# ML estimates for possibly hypothetical materials (not calculations)

crystal, space group, system, method, remark, (0/−) thermodynamic transition level above the valence band edge [eV]
BeCdSn2As4, I-4, Si on As's site, ML-r2SCAN+rVV10 with HSE06 band edges, further charges may be stable, 0.05
SrF2, Fm-3m, O on F's site, ML-hybrid DFT (HSE06), further charges may be stable, 4.54
HgCu2RaS4, "P3121, no. 152", V_Cu defect, ML-hybrid DFT (HSE06), further charges may be stable, 0.27
Ir2V2GeP, "Pm, no. 6", Vac_P defect, ML-r2SCAN with HSE06 band edges, further charges may be stable, 0.60
double perovskite BYNO, -, N_O defect, ML-DD-RSH-CAM, further charges may be stable, 2.66
La2Sr3N4, "C2/c, no. 15", Zr_La defect, ML-hybrid DFT (HSE06), further charges may be stable, 1.90
SrSc2Se4O12, "P-1, no. 2", N_O defect, ML-r2SCAN with HSE06 band edges, further charges may be stable, 1.96
Y2O5Si, "P-1, no. 2", Cl_O defect, ML-r2SCAN with HSE06 band edges, further charges may be stable, 5.62